None of the values below was calculated or measured; each is a machine-learned estimate of what the named method would yield. Some random noise has been added.

The predicted binding energy (cost of moving the two defects far apart, all species neutral) for the 1NN complex of Hf at an interstitial site with the Ag_i defect in In0.5Ga0.5As, with In and Ga in alternate (001) planes (the real alloy is mostly random), using surrogate HSE06, is 0.53 eV.
Based on surrogate HSE06, the neutral complex binding energy for a pair of adjacent defects in wurtzite AlN comprising substitutional P on the N site and a single Te atom replacing N is estimated at 0.6 eV.
Question: For zinc-blende AlAs containing one Na atom in an interstitial position and Ge on the Al sublattice as nearest neighbours, what is the association energy (energy released on pairing, with all species neutral) in surrogate HSE06? Answer: 0.45 eV.
We report the surrogate HSE06 neutral-state binding energy for an interstitial Al atom and the In_Zn substitutional defect side by side in ZnSe as 0.51 eV.
Method: surrogate HSE06; property: defect-pair binding energy (all species neutral, positive for attraction); structure: an interstitial Li atom and the Ge monovacancy side by side in GeO2 (P3121); value: about 4.5 eV.
For Ag at an interstitial site next to one Pt atom in an interstitial position in Si2N2O (remark: all defects neutral), we find the surrogate HSE06 pairwise binding energy to be about 1.39 eV.
The short answer is that the surrogate HSE06 pairwise binding energy for the Te-on-S substitution adjacent to Ni occupying one Mo site in monolayer MoS2 (remark: all defects neutral) is 0.87 eV.
Density functional theory with surrogate HSE06 puts the defect-pair binding energy (all species neutral, positive for attraction) for interstitial Nb and the Nb_i defect in adjacent positions in the Y2O3 lattice at 1.51 eV.
For a single Al interstitial in the first coordination shell of substitutional Pd on the Ti site in tetragonal SrTiO3 (remark: all defects neutral), the surrogate HSE06 binding energy is 6.6 eV.
For quartz-type GeO2 containing Bi substituting for Ge and one Y atom in place of a host Ge atom as nearest neighbours, the surrogate HSE06 binding energy (drop in energy from two distant neutral defects to one neutral pair) is 4.4 eV.
For the first-neighbour pair formed by the N interstitial and Be at a site normally held by Zn in ZnSe, we find the surrogate HSE06 binding energy (energy released when two neutral defects form a neutral pair) to be about 1.21 eV.
The short answer is that the surrogate HSE06 defect-defect binding energy for a defect pair in Al2O3 (C2/m) with an extra Ti atom between lattice sites next to Se substituting for O (remark: all defects neutral) is -0.2 eV.
Within the surrogate HSE06 approximation, the pair binding energy (energy of the isolated neutral defects minus that of the neutral pair) for the first-neighbour pair formed by P occupying one O site and In occupying one Sn site in rutile SnO2 takes the value 0.94 eV.
Surrogate HSE06 predicts the pair stabilization energy (energy saved by combining two neutral defects into a neutral complex) for the Mo interstitial and interstitial Hf in adjacent positions in the CdTe lattice to be 2.09 eV.
The value we adopt for the surrogate HSE06 binding energy (drop in energy from two distant neutral defects to one neutral pair) of a defect pair in cubic BN with La at a site normally held by B next to a single Zr interstitial is about -0.3 eV.
